# Approximate values from a learned model for possibly hypothetical materials (not calculations)

formula; space group; system; functional; remark; result
NaGaGe; P4/nmm; (111) surface; ML-r2SCAN meta-GGA; -; r2SCAN E_ad(OH) -0.86 eV
6H-SiC(0001) contacted by Rh2P; -; -; ML-r²SCAN with HSE06 band edges; this method failed a lab check; n-SBH 1.11 eV
bilayer WRb2S4; -; -; ML-r²SCAN+rVV10; this method failed a lab check; work of separation W_sep 0.228 J m-2
Pt2HfO6; #12; Pt self-interstitial; ML-r²SCAN+rVV10 with HSE06 band edges; further charges may be stable; E(0/+1) - E_VBM 1.87 eV
HfTe2/ML α-In2Se3 (octahedral In down); -; -; ML-r²SCAN+rVV10 with HSE06 band edges; this method failed a lab check; n-SBH -0.16 eV
Os(0001)/Ta2O5(100); -; -; ML-r²SCAN+rVV10 with HSE06 band edges; -; n-SBH 1.35 eV
amorphous Zr94N6 oxynitride with 36% N; -; -; ML-r²SCAN+rVV10; a learned potential made the glass; energy of formation ΔE_f -2.86 eV/atom
AlSb(001) contacted by CuS; -; -; ML-r2SCAN meta-GGA; -; specific interface energy γ_i -0.35 J m-2
amorphous SiO2/HfO2 with an oxide layer of 50% Li and 50% Mo; -; -; ML-r2SCAN meta-GGA; "a learned potential made the glass; this method failed a lab check; the HfO2 is largely crystalline"; threshold voltage shift ΔV_th -0.761 V
Rb2CoMnCl6; #47; -; ML-r²SCAN+U; -; m_e* 8.8 mₑ
Sc2Sn3O9; #176; (0001) slab; ML-r2SCAN meta-GGA; -; γ_surf 0.85 J m-2
AlP(001) contacted by TiGa3; -; -; ML-r2SCAN meta-GGA; -; specific interface energy γ_i 1.09 J m-2
cubic C(100) on a Sr2TiO4(001) substrate; -; -; ML-r²SCAN+rVV10 with HSE06 band edges; -; VBM of the film relative to the substrate 1.41 eV
Zr6Al6Se9N20; #5; -; ML-HSE06 hybrid DFT; -; optical permittivity ε_opt 6.34
Li7Y2Be4Sb4P3; #12; -; ML-r2SCAN meta-GGA; -; isotope-pure κ_ph at room temperature, averaged over directions (BTE, r2SCAN) 3.6 W m-1 K-1
Tl2MoO6; I41/acd; -; ML-r2SCAN meta-GGA; without LO-TO splitting; maximum zone-center phonon frequency (no LO-TO splitting) 838 cm-1
Na2SnMoAu2; #227; -; ML-r2SCAN meta-GGA; -; electron-phonon resistivity at 300 K 69 uOhm cm
glassy phosphorus lead oxide (Pb/(P+Pb) = 0.2); -; -; ML-r²SCAN+rVV10; a learned potential made the glass; energy of formation ΔE_f -2.15 eV/atom
Y2Hf2AlInCo6; #166; -; ML-r2SCAN meta-GGA; -; enthalpy of formation -0.28 eV/atom
CuZn(110)/OsB2(210); -; -; ML-r²SCAN+rVV10; this method failed a lab check; W_sep 2.84 J m-2
BaZrS3; #194; -; ML-r²SCAN+rVV10; -; enthalpy of formation -2.10 eV/atom
Cs16K2Ti4Te17; #2; -; ML-r2SCAN meta-GGA; -; bulk elastic modulus 11.3 GPa
solid solution of sulfur in copper at a temperature of 750 K; -; -; ML-r2SCAN meta-GGA; -; GB segregation free energy -0.95 eV
Ruddlesden-Popper SrGd2Al2O7; -; -; ML-r2SCAN meta-GGA; -; shear modulus G 113 GPa